Learned estimates of DFT results for possibly hypothetical materials (not first-principles results)

Calculations on amorphous Ca15S60Te25 with ML-r2SCAN with HSE06's shift (remark: a learned potential made the glass; this method failed a lab check) yield an estimated Tauc-plot optical bandgap of 1.29 eV.